Surrogate-model predictions

We ran ML-predicted r²SCAN+rVV10 on Fm-3m Al(100) on Pna21 BeSiN2(100) (remark: this method failed a lab check: work of separation) and found that its work of separation is 2.1 J/m².
When P63/mmc Ru(0001) on P-1 CaGe2O5(010) is calculated with ML-predicted r²SCAN+rVV10 (remark: this method failed a lab check: work of separation), the work of separation is 1 J/m².
When a tetragonal Pt₃Ge(112)/trigonal BaMg₂Sb₂(10-11) junction is calculated with ML-predicted r²SCAN+rVV10 (remark: this method failed a lab check: work of separation), the work of separation is 1.9 J/m².
We ran ML-predicted r²SCAN+rVV10 on the TiO₂(101) (anatase structure)/Cu(111) interface (remark: this method failed a lab check: a work of adhesion's change between two substrates) and found that its work of separation is 0.7 J/m².
When an orthorhombic ZnSb(100)/tetragonal AlGaAs₂(001) [zincblende (100)] junction is calculated with ML-predicted r²SCAN+rVV10, the work of separation is 0.8 J/m².
We ran ML-predicted r²SCAN+rVV10 on Im-3m Nb(100) on Pm-3n V3Ge(110) and found that its work of separation is 5 J/m².
We ran ML-predicted r²SCAN+rVV10 on P63/mmc GaSe(0001) on F-43m AlP(111)B and found that its work of separation is 0.2 J/m².
When Pm-3m VTc(111) on Pm-3m ScPt3(111) is calculated with ML-predicted r²SCAN+rVV10, the work of separation is 4.2 J/m².